According to ML-r2SCAN+rVV10, the (100) surface of GaAl3As4 in P-43m has an ionisation energy of 5.4 eV.